MoTa8W2 (C2/m) was studied in ML-DFT-r2SCAN, where its E_coh (SOC) equals 7.45 eV atom⁻¹.

Within ML-r²SCAN+rVV10, Bi2Ga6Ru (P-62m) is found to have an E_coh (SOC) of 3.10 eV atom⁻¹.

Pt4RhY2Zn3 (P-4m2) was studied in ML-DFT-r2SCAN, where its E_coh (SOC) equals 4.66 eV atom⁻¹.

Within ML-DFT-r2SCAN, LaPd2Al9 (I41/amd) is found to have an E_coh (SOC) of 4.16 eV atom⁻¹.

Bi2Te3 (Imm2) was studied in ML-r²SCAN+rVV10, where its E_coh (SOC) equals 2.25 eV atom⁻¹.

As6La4ScZr2 (C2) was studied in ML-r²SCAN+rVV10, where its E_coh (SOC) equals 5.50 eV atom⁻¹.

Ca9Zn7B6Ir14 (Ama2) was studied in ML-DFT-r2SCAN, where its E_coh (SOC) equals 4.91 eV atom⁻¹.

Within ML-DFT-r2SCAN, GaNbNi (Imma) is found to have an E_coh (SOC) of 4.99 eV atom⁻¹.

Within ML-DFT-r2SCAN, Ca2Pt2Zn (Immm) is found to have an E_coh (SOC) of 4.12 eV atom⁻¹.

Within ML-DFT-r2SCAN, SnSr3ZnZr7 (I-42m) is found to have an E_coh (SOC) of 4.14 eV atom⁻¹.

In2Pd3Y (P-3m1) was studied in ML-DFT-r2SCAN, where its E_coh (SOC) equals 4.28 eV atom⁻¹.

Within ML-DFT-r2SCAN, ordered CuSn0.5Ge0.5Se2 (I-42m) is found to have an E_coh (SOC) of 3.29 eV atom⁻¹.

Within ML-DFT-r2SCAN, Ir4Mg3Zr (P4/mmm) is found to have an E_coh (SOC) of 5.14 eV atom⁻¹.

Au4Ga3Sn3 (P3m1) was studied in ML-DFT-r2SCAN, where its E_coh (SOC) equals 3.32 eV atom⁻¹.

AlMg2Si (P2_1/m) was studied in ML-DFT-r2SCAN, where its E_coh (SOC) equals 2.94 eV atom⁻¹.

Within ML-DFT-r2SCAN, AtAuO2Sr2 (R-3m) is found to have an E_coh (SOC) of 4.19 eV atom⁻¹.